At the ML-DFT (r2SCAN) level, amorphous SiO2/HfO2 with an oxide layer of 50% Ba and 50% Tm (remark: a learned potential made the glass; this method failed a lab check; the HfO2 is largely crystalline) shows a V_t shift of -0.888 V.
At the ML-DFT (r2SCAN) level, an amorphous SiO2/HfO2 gate stack with 3.6×10¹⁴ cations/cm² in its MoO_x dipole layer (remark: a learned potential made the glass; this method failed a lab check; the HfO2 is largely crystalline) shows a V_t shift of -0.245 V.